Properties predicted by machine learning for known or invented materials.

SiOH₂ (C222₁, #20) by ML-r²SCAN shifted to the HSE06 gap => birefringence value (Δn) at λ = 589 nm 0.028
NiTcF₆ (R3̄, #148) by ML-r²SCAN shifted to the HSE06 gap => birefringence value (Δn) at λ = 589 nm 0.0129
NaCu₂SbS₄ (I4̄2m, #121) by ML-r²SCAN shifted to the HSE06 gap => birefringence value (Δn) at λ = 589 nm 0.38
Sm4O4BrCl3 (P4mm) by ML-r²SCAN+rVV10 shifted to the HSE06 gap => birefringence value (Δn) at λ = 589 nm 0.053
K₃Ce₂S₁₁ (C2/c, #15) by ML-r²SCAN+rVV10 shifted to the HSE06 gap => birefringence value (Δn) at λ = 589 nm 0.58
KNaPbSe₃ (P1̄, #2) by ML-r²SCAN shifted to the HSE06 gap => birefringence value (Δn) at λ = 589 nm 0.64
ZnV5(PO4)4 (C2/m) by ML-r²SCAN+U shifted to the HSE06 gap => birefringence value (Δn) at λ = 589 nm 0.047
C₁₃H₁₈ClNO₂Se (P1̄, #2) by ML-r²SCAN+rVV10 shifted to the HSE06 gap => birefringence value (Δn) at λ = 589 nm 0.28